| compound | space group | case | theory | remark | result |
|---|---|---|---|---|---|
| AuRe–a-HfO$_2$ interface | - | - | ML-r2SCAN | a learned potential made the glass | unrelaxed work of adhesion 0.63 J/m² |
| In3Co2Ag10Bi10 | Pmc21 | - | ML-r2SCAN+rVV10 | - | plasma frequency ω$_p$ 2.84 eV |
| amorphous Si76B24 oxynitride with 16% N | - | - | ML-r2SCAN | a learned potential made the glass | static relative permittivity ε$_r$ 4.15 |
| CuMn2Te4 | Fd-3m | (100) surface | ML-r2SCAN+rVV10 | - | surface energy 0.53 J/m² |
| amorphous As60Mg29Sr11 oxynitride with 10% N | - | - | an ML model of a learned potential | - | ρ 3.84 g cm⁻³ |
| Zn(0001) on MoO2(010) (tugarinovite structure) | - | - | ML-r2SCAN+rVV10 | this method failed a lab check | interfacial cleavage energy 0.62 J/m² |
| tetragonal YSi$_2$(001)/perovskite CaSnO$_3$(010) contact | - | - | ML-r2SCAN+rVV10 with HSE06 band edges | this method failed a lab check | Schottky barrier height for electrons 0.56 eV |
| KZn2Si2 | I4/mmm | (105) surface | ML-r2SCAN | - | work function φ 3.27 eV |
| Ag$_2$CeLi$_2$Sr$_3$Ge$_2$S$_{11}$ | I$\bar{4}$ | (100) slab, from the bulk band edges | ML-r2SCAN | - | valence band maximum below the vacuum level 5.68 eV |
| junction between KTaO$_3$ and CaZr$_{0.5}$Ti$_{0.5}$O$_3$ on CaTiO$_3$(001) | - | - | an ML model of a dielectric-dependent hybrid with spin–orbit coupling | this method failed a lab check | hole barrier from KTaO$_3$ into CaZr$_{0.5}$Ti$_{0.5}$O$_3$ -0.06 eV |
| ZnGaB$_2$Ru | Cmm2 | - | ML-r2SCAN | - | ΔH$_f$ -0.11 eV/atom |
| Mn2NiRhN | P4/mmm | Ni and Mn on each other's sites, charge: 0 | ML-r2SCAN | - | total energy change on exchanging the positions of two nearby atoms 0.76 eV |
| ordered Ga$_{0.25}$Al$_{0.75}$N | P6$_3$mc | - | ML-r2SCAN | - | ΔH$_f$ -1.39 eV/atom |
| CeB2Se4Cl | P-1 | - | ML-HSE06+D3 | - | predicted bandgap energy 3.19 eV |
| ScRu$_2$ZnP | I4mm | - | ML-r2SCAN | - | predicted bandgap energy 0.00 eV |
| amorphous Co$_{0.19}$Si$_{0.78}$B$_{0.03}$ (density 2.589 g/cm³) | - | - | ML-r2SCAN+rVV10 | a learned potential made the glass | energy of formation 0.12 eV/atom |
| amorphous Si$_{0.46}$Ti$_{0.43}$La$_{0.11}$O$_{1.945}$ | - | - | ML-r2SCAN | a learned potential made the glass | static relative permittivity ε$_r$ 12.1 |
| amorphous Fe60P23B10Si7 | - | - | ML-r2SCAN | a learned potential made the glass | ρ 6.46 g cm⁻³ |
| HfS$_2$ monolayer in contact with RuAl(110) | - | - | ML-r2SCAN+rVV10 with HSE06 band edges | this method failed a lab check | Schottky barrier height for electrons 0.46 eV |
| amorphous S68Sn21Ga11 oxide | - | - | ML-r2SCAN | a learned potential made the glass | static relative permittivity ε$_r$ 7.27 |
| amorphous Zr$_{0.48}$Al$_{0.36}$Ga$_{0.16}$O$_{1.74}$ | - | - | ML-r2SCAN with HSE06's shift | a learned potential made the glass; this method failed a lab check | predicted optical band gap (Tauc) 5.32 eV |
| Bi$_5$SnPd$_3$ | P2/m | (001) slab | ML-r2SCAN | - | work function φ 4.25 eV |
| amorphous In$_{0.1}$Ge$_{0.47}$Sb$_{0.07}$Te$_{0.36}$ | - | - | ML-r2SCAN | a learned potential made the glass | static relative permittivity ε$_r$ 30.3 |
| Pd$_2$SO$_3$F$_2$ | Pnma | (010) slab, from the bulk band edges | ML-r2SCAN+U | - | valence band maximum below the vacuum level 7.23 eV |